Values estimated by a neural network:

With ML-DFT (r2SCAN), we obtain for Ca2ZrWO6 (space group P2_1/c) (remark: without LO-TO splitting) a highest-frequency Γ mode without LO–TO splitting of 774 cm-1.
Calculations on SrGeO2S (space group Cmcm) with ML-r2SCAN+U (remark: without LO-TO splitting) yield a highest-frequency Γ mode without LO–TO splitting of 794 cm-1.
With ML-DFT (r2SCAN), we obtain for BaBi2B4O10 (space group P2_1/c) (remark: without LO-TO splitting) a highest-frequency Γ mode without LO–TO splitting of 1322 cm-1.
Calculations on SbAsSe4 (space group P2_1/c) with ML-r2SCAN+rVV10 (remark: without LO-TO splitting) yield a highest-frequency Γ mode without LO–TO splitting of 277 cm-1.
With ML-r2SCAN+rVV10, we obtain for Zr2SnSe5 (space group Cm) (remark: without LO-TO splitting) a highest-frequency Γ mode without LO–TO splitting of 247 cm-1.
With ML-DFT (r2SCAN), we obtain for VAl3 (vanadium trialuminide) (space group Pm-3m) (remark: without LO-TO splitting) a highest-frequency Γ mode without LO–TO splitting of 359 cm-1.
Calculations on Cs4KIn3Ge8I24 (space group R3) with ML-r2SCAN+D4 (remark: without LO-TO splitting) yield a highest-frequency Γ mode without LO–TO splitting of 174 cm-1.
With ML-DFT (r2SCAN), we obtain for Ca3ZnO4 (space group Cmmm) (remark: without LO-TO splitting) a highest-frequency Γ mode without LO–TO splitting of 522 cm-1.
With ML-DFT (r2SCAN), we obtain for RbAlH4 (space group Pnma) (remark: without LO-TO splitting) a highest-frequency Γ mode without LO–TO splitting of 1880 cm-1.
Calculations on AuCr3O8 (space group C2/m) with ML-DFT (r2SCAN) (remark: without LO-TO splitting) yield a highest-frequency Γ mode without LO–TO splitting of 986 cm-1.
With ML-r2SCAN+rVV10, we obtain for CsSiSe3 (space group P-1) (remark: without LO-TO splitting) a highest-frequency Γ mode without LO–TO splitting of 497 cm-1.
Calculations on Pd3V2O8 (space group Cmce) with ML-r2SCAN+rVV10 (remark: without LO-TO splitting) yield a highest-frequency Γ mode without LO–TO splitting of 875 cm-1.
With ML-DFT (r2SCAN), we obtain for cadmium silicon phosphide chalcopyrite (remark: without LO-TO splitting) a highest-frequency Γ mode without LO–TO splitting of 482 cm-1.
Calculations on NaCaBiF6 (space group P3) with ML-r2SCAN+U (remark: without LO-TO splitting) yield a highest-frequency Γ mode without LO–TO splitting of 425 cm-1.
Calculations on AlRhS3 (space group Pnma) with ML-DFT (r2SCAN) (remark: without LO-TO splitting) yield a highest-frequency Γ mode without LO–TO splitting of 477 cm-1.
Calculations on Mg7ZnMo4O19 (space group P21) with ML-r2SCAN+U (remark: without LO-TO splitting) yield a highest-frequency Γ mode without LO–TO splitting of 855 cm-1.